Estimated by a model fitted to DFT

I41/amd Mo2N(001) on P63mc KSnAs(10-10)
functional: estimated r2SCAN+rVV10
remark: this method failed a lab check: work of separation
ideal work of separation: 1.5 J m⁻²

Pnma BeAl2O4(010) on F-43m LuNiSb(110)
functional: estimated r2SCAN+rVV10
ideal work of separation: 1.1 J m⁻²

cubic TbHg(111) on a B27-TiB(001) substrate
functional: estimated r2SCAN+rVV10
ideal work of separation: 3.1 J m⁻²

hexagonal SrAg5(11-21) on an orthorhombic Ta3N5(110) substrate
functional: estimated r2SCAN+rVV10
remark: this method failed a lab check: work of separation
ideal work of separation: 1.4 J m⁻²

Li(110) bonded to TaC(110)
functional: estimated r2SCAN+rVV10
remark: this method has passed no lab check, and failed one on pairs that react
ideal work of separation: 2.9 J m⁻²

La(001) bonded to Y2Si2O7(111)
functional: estimated r2SCAN+rVV10
remark: this method failed a lab check: a work of adhesion's change between two substrates
ideal work of separation: 1.3 J m⁻²

B2 TiRe(100) on a tetragonal Nb3B2(110) substrate
functional: estimated r2SCAN+rVV10
ideal work of separation: 5.4 J m⁻²

R-3m LaCuO2(01-12) on I4/mmm Sr3Ti2O7(001)
functional: estimated r2SCAN+rVV10
ideal work of separation: 1.1 J m⁻²

P-3m1 Sc2C(0001) on P42/mnm MoO2(101)
functional: estimated r2SCAN+rVV10
ideal work of separation: 4 J m⁻²

Ca(111) bonded to ZrSiO4(100)
functional: estimated r2SCAN+rVV10
remark: this method failed a lab check: a work of adhesion's change between two substrates
ideal work of separation: 1.5 J m⁻²

rock-salt InTe(110) on a cubic ZrO2(110) substrate
functional: estimated r2SCAN+rVV10
remark: this method failed a lab check: work of separation
ideal work of separation: 0.9 J m⁻²

cubic C(111) on a rhombohedral ZrCl2(0001) substrate
functional: estimated r2SCAN+rVV10
ideal work of separation: 0.2 J m⁻²

R-3m Pt2Te3(0001) on Cmcm Zr3AlN(001)
functional: estimated r2SCAN+rVV10
ideal work of separation: 1.7 J m⁻²

Fe(110) bonded to TaN-terminated Ta2N(10−11)
functional: estimated r2SCAN+rVV10
remark: this method has passed no lab check, and failed one on pairs that react
ideal work of separation: 3.3 J m⁻²

monoclinic CoGe(100) on a rhombohedral NaNO3(10-11) substrate
functional: estimated r2SCAN+rVV10
remark: this method failed a lab check: work of separation
ideal work of separation: 0.4 J m⁻²

cubic NiMnSb(110) on an antiperovskite Ti3AlC(111) substrate
functional: estimated r2SCAN+rVV10
ideal work of separation: 3.2 J m⁻²

monoclinic Pt3Si(11-1) on a cubic Laves phase ScNi2(111) substrate
functional: estimated r2SCAN+rVV10
ideal work of separation: 4.5 J m⁻²

perovskite NdRhO3(100) on an orthorhombic BaSiN2(010) substrate
functional: estimated r2SCAN+rVV10
ideal work of separation: 1.2 J m⁻²

Ca(001) bonded to PtSi(210)
functional: estimated r2SCAN+rVV10
remark: this method has passed no lab check, and failed one on pairs that react
ideal work of separation: 2.6 J m⁻²

orthorhombic Ru2Si(100) on a TiSi2(010) (Cmcm) substrate
functional: estimated r2SCAN+rVV10
ideal work of separation: 5.2 J m⁻²

cubic SnF3(110) on a cubic MgSe2(110) substrate
functional: estimated r2SCAN+rVV10
ideal work of separation: 1.1 J m⁻²

hexagonal Co(10-10) on a tetragonal Ta2Ni(211) substrate
functional: estimated r2SCAN+rVV10
ideal work of separation: 5.2 J m⁻²

rhombohedral Ti8C5(0001) on a rhombohedral RbDyO2(0001) substrate
functional: estimated r2SCAN+rVV10
remark: this method failed a lab check: work of separation
ideal work of separation: 0.5 J m⁻²

fcc Cu(111) on a stannite Cu2CdGeTe4(001) substrate
functional: estimated r2SCAN+rVV10
remark: this method failed a lab check: work of separation
ideal work of separation: 1.3 J m⁻²

loellingite FeAs2(001) on an orthorhombic CaNb2O4(010) substrate
functional: estimated r2SCAN+rVV10
ideal work of separation: 1.4 J m⁻²

Fm-3m Ar(111) on Pa-3 MgSe2(110)
functional: estimated r2SCAN+rVV10
ideal work of separation: 0.1 J m⁻²

cubic ThN(100) on an orthorhombic PdS2(001) substrate
functional: estimated r2SCAN+rVV10
remark: this method failed a lab check: work of separation
ideal work of separation: 1.6 J m⁻²

tetragonal NbPd3(001) on a tetragonal Sr3Ti2O7(001) substrate
functional: estimated r2SCAN+rVV10
remark: this method failed a lab check: work of separation
ideal work of separation: 2.6 J m⁻²

orthorhombic Cu3Ge(100) on a cubic ZnSe(110) substrate
functional: estimated r2SCAN+rVV10
remark: this method failed a lab check: work of separation
ideal work of separation: 0.7 J m⁻²

Pm-3m Ni3Ge(100) on I4/mcm Ta2B(001)
functional: estimated r2SCAN+rVV10
ideal work of separation: 6.1 J m⁻²

cubic LaCd(100) on a cubic SrS(100) substrate
functional: estimated r2SCAN+rVV10
remark: this method failed a lab check: work of separation
ideal work of separation: 0.8 J m⁻²

CsCl-type NdCd(111) on a hexagonal MoS2(0001) substrate
functional: estimated r2SCAN+rVV10
remark: this method failed a lab check: work of separation
ideal work of separation: 1.5 J m⁻²